Predictions of a model fitted to DFT for materials that may not exist.

the crystalline Ta₃V/amorphous Al₂O₃ interface, interfacial oxygen 2 nm⁻² was studied in ML-DFT (r2SCAN) (remark: a learned potential made the glass), where its unrelaxed work of separation equals 2.8 J/m². Within ML-DFT (r2SCAN), Y₃Zn (Pnma) (remark: without LO-TO splitting) is found to have a highest zone-center phonon of 175 cm-1. Within ML-DFT (r2SCAN), Zn₃S₂F₂ (P2₁/c) is found to have a shear modulus of 20 GPa. Within ML-DFT (r2SCAN), the (100) surface of Mo₃Ni₂₀B₆ (Imm2) is found to have a work function of 4.9 eV. Ac2LaTiO6 (P21/c) was studied in ML-r²SCAN+U, where its electron effective mass equals 2.4 m_e. Within ML-DFT (r2SCAN), NaYMgWO6 (Pc) is found to have an electron effective mass of 4 m_e. the β-(InₓGa₁₋ₓ)₂O₃ (x = 0.125)/β-(InₓGa₁₋ₓ)₂O₃ (x = 0.25) interface, (2̄01) orientation, at the in-plane lattice constant of β-AlIn₀.₅Ga₀.₅O₃ was studied in an ML model of a dielectric-dependent hybrid + spin-orbit coupling (remark: this method failed a lab check), where its hole barrier from the first layer into the second equals -0.2 eV. Y₂Ba₁₇N₃ (Pnma) was studied in ML-DFT (r2SCAN), where its shear modulus equals 6 GPa. Within ML-DFT (r2SCAN), the a-SiO₂/a-HfO₂ heterostructure with a ternary oxide interlayer of 75 cation% P and 25 cation% Sn (remark: a learned potential made the glass; this method failed a lab check; the HfO2 is largely crystalline) is found to have a threshold shift of -0.42 V. Within ML-r²SCAN+rVV10, CH₄O₇P₂Pu (C2/c) is found to have a shear modulus of 28 GPa. Within ML-DFT (r2SCAN), the neutral V_Pd defect in Sr₃Pd (Pnma) (Pd-rich) is found to have a formation energy of 1.5 eV. The (100) surface of BaHg₂Si₃O₉ (P1̄) (from the bulk band edges) was studied in ML-hybrid DFT (HSE06), where its ionization potential equals 7.4 eV. MnCu₂NbSe₄ (Pnc2) was studied in ML-DFT (r2SCAN), where its bulk modulus equals 52 GPa. Al0.6875Ga0.3125Sb/InP on In0.3125Al0.6875As(110) was studied in ML-HSE06 + spin-orbit coupling (remark: this method failed a lab check), where its hole barrier from the first layer into the second equals 1.1 eV. Ta₂Co₂Si₂Ru₃Pt₃ (R3̄m) was studied in ML-DFT (r2SCAN), where its bulk modulus equals 253 GPa. Within ML-DFT (r2SCAN), KBiPb₂Te₂O₁₂ (P312) (temperature: 300) is found to have a mean lattice thermal conductivity with one isotope of each element at 300 K by the Boltzmann equation in r2SCAN of 2.7 W/(m K).